Values estimated by a neural network for known or invented materials.

According to ML-r2SCAN+rVV10, BeZnTe2 (Cmme) (T = 300 K) has a lattice contribution to the thermal conductivity with 100 nm grains of 4.5 W m-1 K-1.

At the ML-r2SCAN level, Ca7Be2N6 (C2/m) (T = 300 K) shows a lattice contribution to the thermal conductivity with 100 nm grains of 2.79 W m-1 K-1.